Output of a DFT surrogate

Q: What does ML-r²SCAN give for the lanthanum zirconium nitride La$_{6}$Zr$_{3}$N$_{10}$ [C2/m]?
A: The effective mass of electrons is 0.5 m_0.